Machine-learning estimates, not calculations

crystal  symmetry  system  functional  result
4H-silicon carbide  -  complex formed by lithium in an interstitial position and oxygen substituting for carbon  ML-hybrid DFT (HSE06)  E_b (positive means attraction) for neutral pair from neutral constituents 1.43 eV
cubic gallium arsenide  -  complex formed by boron substituting for gallium and aluminum substituting for gallium  ML-estimated hybrid DFT (HSE06)  E_b (positive means attraction) for (Al_Ga-B_Ga)[0] formed from Al_Ga[0] + B_Ga[0] -0.02 eV
hafnium oxide  Pca21, orthorhombic  hafnium divacancy  ML-estimated hybrid DFT (HSE06)  E_b (positive means attraction) for (V_Hf-V_Hf)[0] formed from V_Hf[0] + V_Hf[0] 1.51 eV
wurtzite gallium nitride  -  complex formed by iron in an interstitial position and fluorine in an interstitial position  estimated hybrid DFT (HSE06)  E_b (positive means attraction) for (F_i-Fe_i)[−] formed from F_i[−] + Fe_i[0] 0.47 eV